Machine-learning estimates, not calculations

surrogate HSE06 gives S on N's site next to interstitial vanadium (V, which isn't a vacancy) in BN [F-43m] a binding energy (positive if they attract) (between neutral defects) of 2.17 eV.
estimated HSE06 gives the boron–phosphorus complex (BHf–PHf) in HfO₄Zr [Pc] (ordered alloy structure) a binding energy (positive if they attract) (B_Hf(+2) + P_Hf(+1) → B_Hf–P_Hf(+3)) of 0.87 eV.
surrogate HSE06 predicts that the arsenic–hydrogen complex (As_{O}–Hᵢ) in sapphire (Al₂O₃) has a binding energy (positive if they attract) (As_O(+5) + H_i(+1) → As_O–H_i(+6)) of -1.37 eV.
ML-HSE06 predicts that the nitrogen–oxygen complex (N_{C}–Oᵢ) in diamond (C) has a binding energy (positive if they attract) (N_C(+1) + O_i(0) → N_C–O_i(+1)) of 1.26 eV.
ML-HSE06 predicts that the lithium–rhenium complex (LiAl–ReLa) in rhombohedral AlLaO₃ [R3̄c] has a binding energy (positive if they attract) (Li_Al(0) + Re_La(+4) → Li_Al–Re_La(+4)) of 0.45 eV.
ML-predicted HSE06 predicts that the silicon–potassium complex (Si_{In}–Kᵢ) in zinc-blende InP [F4̄3m] has a binding energy (positive if they attract) (Fermi level at the valence band's top) of -0.33 eV.
surrogate HSE06 predicts that K on Si's site next to Sb on Si's site in zinc-blende SiGe [F-43m] (an ordered alloy) has a binding energy (positive if they attract) (K_Si(-2) + Sb_Si(+1) → K_Si–Sb_Si(-1)) of 0.53 eV.
ML-HSE06 predicts that the complex formed by a substitutional manganese impurity at the silicon site and a vanadium interstitial in β-N₄Si₃ has a binding energy (positive if they attract) (between neutral defects) of 4.41 eV.
ML-HSE06 gives the cadmium–vacancy complex (CdZr–VZr) in monoclinic O₂Zr a binding energy (positive if they attract) (Fermi level at the host's own trapped hole's level) of 0.76 eV.
surrogate HSE06 predicts that the rhenium–strontium complex (ReHf–SrHf) in monoclinic HfO₂ has a binding energy (positive if they attract) (Fermi level at mid-gap) of 0.89 eV.
estimated HSE06 predicts that the aluminum–iodine complex (AlSi–IO) in α-quartz O₂Si has a binding energy (positive if they attract) (between neutral defects) of 6.49 eV.
ML-predicted HSE06 predicts that Be on Al's site next to interstitial N in wurtzite AlN [P63mc] has a binding energy (positive if they attract) (Be_Al(-1) + N_i(0) → Be_Al–N_i(-1)) of 0.94 eV.